triclinic Ge10H18N4O4S3 (P-1, triclinic) was studied in ML-r²SCAN+rVV10 shifted to the HSE06 gap, where its predicted onset above band gap equals 0.124 eV.

CoAs2O8(O2) (P-3) was studied in ML-r²SCAN+rVV10 shifted to the HSE06 gap, where its predicted onset above band gap equals 0.078 eV.

Within ML-r²SCAN+rVV10 shifted to the HSE06 gap, ZnCd3In2Ga6Se8S8 (P1) is found to have a predicted onset above band gap of 0.087 eV.

Within ML-r²SCAN+rVV10 shifted to the HSE06 gap, monoclinic I3RbTl (P21/c, monoclinic) is found to have a predicted onset above band gap of 0.130 eV.

monoclinic C14H16N6O4 (P21, monoclinic) was studied in ML-r²SCAN+rVV10 shifted to the HSE06 gap, where its predicted onset above band gap equals 0.052 eV.

Within ML-r²SCAN shifted to the HSE06 gap, hexagonal sodium lithium carbonate (P-6, hexagonal) is found to have a predicted onset above band gap of 1.179 eV.

monoclinic ErFO4W (P21/c, monoclinic) was studied in ML-r²SCAN shifted to the HSE06 gap (remark: 4f levels left out), where its predicted onset above band gap equals 0.136 eV.

monoclinic Bi4SSe5 (Cm, monoclinic) was studied in ML-r²SCAN+rVV10 shifted to the HSE06 gap, where its predicted onset above band gap equals 0.285 eV.

orthorhombic AlAs3Sr3 (Pnma, orthorhombic) was studied in ML-r²SCAN+rVV10 shifted to the HSE06 gap, where its predicted onset above band gap equals 0.379 eV.

Within ML-r²SCAN+U shifted to the HSE06 gap, cubic F6TiV (Fm-3m, cubic) is found to have a predicted onset above band gap of 0.095 eV.

Within ML-r²SCAN shifted to the HSE06 gap, tetragonal AgBaF4 (I4/mcm, tetragonal) is found to have a predicted onset above band gap of 0.033 eV.

Within ML-r²SCAN shifted to the HSE06 gap + spin-orbit coupling, trigonal BiCl6HgTl (P-31c, trigonal) is found to have a predicted onset above band gap of 0.128 eV.

orthorhombic Bi2Sr3Te6 (Pna21, orthorhombic) was studied in ML-r²SCAN shifted to the HSE06 gap + spin-orbit coupling, where its predicted onset above band gap equals 0.120 eV.

Within ML-r²SCAN shifted to the HSE06 gap, triclinic tristrontium tellurate (P-1, triclinic) is found to have a predicted onset above band gap of 0.628 eV.

Within ML-r²SCAN+rVV10 shifted to the HSE06 gap, tetragonal HgNaO4V (P-421m, tetragonal) is found to have a predicted onset above band gap of 0.449 eV.

Within ML-r²SCAN+U shifted to the HSE06 gap, Na7Nb3NiF21 (P21/m) is found to have a predicted onset above band gap of 0.376 eV.